a-Si47N30Li13O10 (2.879 g/cm3) was studied in ML-r²SCAN+rVV10 (remark: a learned potential made the glass), where its Young's modulus equals 185 GPa.

amorphous Sn64Ge29Fe7 oxide was studied in ML-r²SCAN+rVV10 (remark: a learned potential made the glass), where its density equals 5.86 g/cm³.

Within ML-HSE, N on O's site in Li4(OH)3Cl (P21/m) (remark: further charges may be stable) is found to have a transition level above valence band (+1/0) of 1.71 eV.

Within ML-r²SCAN, monoclinic Hf8N4Zn7 (C2/m, monoclinic) is found to have a phonon-limited resistivity at 300 K of 58 μΩ cm.

cubic LiNdPd4 (F-43m, cubic) was studied in ML-r²SCAN, where its shear modulus equals 37.1 GPa.

Within ML-r²SCAN+rVV10 with HSE06 band edges, rubidium auride (110) on top of strontium titanate (100), fit 2 is found to have a valence offset (film less substrate) of 2.86 eV.

orthorhombic BF9Y2 (Immm, orthorhombic) was studied in ML-r²SCAN+rVV10 (remark: without LO-TO splitting), where its highest zone-center phonon equals 1055 cm⁻¹.

Within ML-r²SCAN, the (112) surface plane of orthorhombic AlB4Os2V (Pmmm, orthorhombic) is found to have a work function of 4.88 eV.

Within ML-r²SCAN, rhombohedral InMgNiO6Ta (R3, rhombohedral) (remark: without LO-TO splitting) is found to have a highest zone-center phonon of 765 cm⁻¹.

Within ML-r²SCAN and r²SCAN+rVV10, SnClF (P-3) is found to have a static dielectric constant of 28.4.

an amorphous SiO2/HfO2 stack with an oxide layer whose cations are 75% aluminum and 25% phosphorus was studied in ML-r²SCAN (remark: a learned potential made the glass; this method failed a lab check; the HfO2 is largely crystalline), where its threshold shift equals 0.055 V.

tetragonal CuInS4Sn (P4122, tetragonal) was studied in ML-r²SCAN+rVV10, where its bulk modulus equals 82 GPa.